{"formula": "rhombohedral Hf8 Lu1 N6", "sg": "#166", "xc": "ML-r2SCAN", "bulk resistivity at room temperature [μΩ cm]": 54}